crystal, space group, case, theory, remark, result
amorphous Mg27Sb10Te63, -, -, ML-r2SCAN+rVV10, a learned potential made the glass, volumetric mass density 5.0 g/cm3
AgScO2, R-3m, Mg on Sc's site, ML-r2SCAN with HSE06 band edges, further charges may be stable, ε(0/-) − Ev 0.3 eV
Ba2SnRuO6, Fm-3m, -, ML-HSE, -, predicted energy gap 1.4 eV
SbTi3(LaO3)4, No. 5, -, ML-r2SCAN+U, -, incompressibility 151 GPa